The following values are all machine-learning estimates of the named functional's results, rather than calculations or measurements. Some random noise has been added.

For a system consisting of the first-neighbour pair formed by Na at a site normally held by Ge and the vanadium-on-Ge substitution in SiGe (F-43m), the surrogate HSE06 pair binding strength (energy by which the neutral pair lies below its separate neutral constituents) is about 1.7 eV.
The entry for a single F interstitial at the buried interface of LaPd3-covered Si(001) (remark: an idealized interface) records the surrogate r2SCAN segregation energy (best interface site versus semiconductor bulk, negative values favour pile-up) as -2.2 eV.
At the surrogate r2SCAN level, the relaxed separation energy per unit area for the Au(111)/Mo-ended Mo2B(001) (CuAl2 structure) interface with 9.8e14 N atoms per square centimetre (remark: not checked against measurements) is 0.7 J/m².
In the surrogate HSE06 description of a vacancy decorated with one Al on adjacent substitutional sites in Si after capturing the Mn_i defect, the interstitial detachment energy (cost of moving the added interstitial far from the cluster, all species neutral) is 2.6 eV.
Property: impurity-modified work of separation; system: ZrO2(210) (polar orthorhombic hafnia structure) covered first with S at 11.2 atoms per nm² and then with TiN(001) (remark: not checked against measurements); surrogate r2SCAN value: about 0.28 J/m².
Surrogate HSE06 predicts the pairwise binding energy for the Au_i defect adjacent to the Cd-on-In substitution in zinc-blende InP (remark: all defects neutral) to be about 1.40 eV.
The predicted interfacial work of separation for the Al(111)-on-AlF3(01-12) (rhombohedral trifluoride structure) interface carrying 12.5 atoms/nm² of B (remark: this method failed a lab check: a work of adhesion's change between two substrates), using surrogate r2SCAN+rVV10, is about 0.9 J/m².
For the film-substrate work of separation (including relaxation, with the impurity remaining on the surface where it is more stable) of a layer of Pd(001) on a substrate of CdF2(111) (fluorite structure) with S at 6.4 atoms per nm² sandwiched between them (remark: this method failed a lab check: a work of adhesion's change between two substrates), surrogate r2SCAN+rVV10 yields 0.36 J/m2.
As for interstitial Cr at the boundary between Si(111) and a film of Nb6C5 (relaxed from COD 1536531) (remark: an idealized interface), the energy of segregation (dopant at the optimal interface site minus dopant in the semiconductor) with surrogate r2SCAN comes out at -2.4 eV.
The surrogate r2SCAN+rVV10 data give the relaxed work of separation (impurity left on the energetically preferred surface) for the RuAl(110)-on-rhombohedral perovskite-type LaAlO3(10-14) interface carrying C at a dose of 1.2e15 cm^-2 (remark: this method failed a lab check: a work of adhesion's change between two substrates) as 0.8 J/m2.
The short answer is that the surrogate HSE06 defect-pair binding energy (all species neutral, positive for attraction) for a single C atom replacing As and the Cu_B substitutional defect side by side in zinc-blende BAs is 0.51 eV.
Checked the surrogate HSE06 pair dissociation energy (energy needed to split the neutral pair into isolated neutral defects) for an interstitial Cr atom and a single Ni atom replacing Ge in adjacent positions in the SiGe lattice and got 2.2 eV.
The pairwise binding energy that surrogate HSE06 assigns to one Se atom in place of a host O atom immediately neighbouring the As_O substitutional defect in HfO2 (Pca21) (remark: all defects neutral) is 1.27 eV.
System: a complex of the Al interstitial and a single Mg atom replacing Zn at nearest-neighbour separation in zinc-blende ZnS; functional: surrogate HSE06; complex binding energy (sum of the two neutral formation energies minus that of the neutral pair): about 0.8 eV.
For zinc-blende ZnTe containing one Au atom in place of a host Zn atom and N substituting for Te as nearest neighbours, surrogate HSE06 gives the pair binding energy (neutral charge states, negative if unbound) as about 0.40 eV.
The interface segregation energy (referenced to the dopant inside the semiconductor, negative if the best interface site attracts it) that surrogate r2SCAN assigns to the B interstitial located at the Si(001)/amorphous Sc0.8Y0.2O1.5 boundary (remark: an idealized interface; a learned potential made the glass) is -1.02 eV.
